Estimates from a network trained on simulations (not simulated directly)

compound  space group  system  method  remark  result
SrLa4Sn4Pd4Pt  Pnma, orthorhombic  -  ML-r2SCAN  -  intrinsic resistivity at 300 K 103 micro-ohm cm
V7Ru6B8  P6/m  -  ML-PBEsol + SOC  -  intrinsic resistivity at 300 K 69 micro-ohm cm
NiAl(110) [Pm-3m]/Si2N2O(010) [Cmc21] interface  -  -  ML-r2SCAN+rVV10 with HSE06 band edges  this method failed a lab check  n-type SBH 4.07 eV
junction between Ge0.78125Si0.21875 and Ge0.34375Si0.65625 on GaAs(110)  -  -  ML-HSE06 + SOC  this method failed a lab check  ΔE_v (first layer relative to the second layer) 0.26 eV
Pt2TiS6  C2/m  -  ML-r2SCAN+rVV10  -  bulk modulus 42.5 GPa
rutile-structured GeO2(101) with an Ag(001) overlayer  -  -  ML-r2SCAN+rVV10 with HSE06 band edges  -  n-type SBH 0.56 eV
InGaO3(10-10) [P63/mmc]/Ga2Te5(101) [I4/m]  -  -  ML-r2SCAN+rVV10 with HSE06 band edges  -  ΔE_v (film relative to the substrate) -2.41 eV
ThGe  Pnma, orthorhombic  migration of the Ge interstitial, path: the easiest  ML-r2SCAN on a learned potential's paths  -  migration energy 0.45 eV
amorphous aluminum oxynitride (AlO0.543N0.638)  -  -  ML-r2SCAN  a learned potential made the glass  dielectric constant κ (static) 9.5
KFeMoO5  Pnna, orthorhombic  -  ML-r2SCAN  -  direction-averaged phonon thermal conductivity of the isotopically pure crystal at 300 K from the Boltzmann transport equation with r2SCAN 1.18 W m-1 K-1
YScO2(O2)  P21/c, monoclinic  -  ML-r2SCAN+U+rVV10  -  ε_s 16.1
silicon carbide  P42/mnm, tetragonal  (001) surface  ML-r2SCAN+rVV10  -  surface energy per unit area 2.92 J/m²
Fd-3m TiW(100) [bcc (100)] on F-43m InAs(110)  -  -  ML-r2SCAN+rVV10 with HSE06 band edges  this method failed a lab check  n-type SBH -0.29 eV
Ac2Te3  P-31c, trigonal  -  ML-r2SCAN+rVV10  without LO-TO splitting  highest phonon wavenumber at q = 0 (without LO–TO splitting) 131 cm^-1
Tl2InTaS5  Pc  -  ML-r2SCAN  -  shear modulus 14.1 GPa
AgPF6  F-43m  -  ML-r2SCAN  -  m_e* 0.65 m_0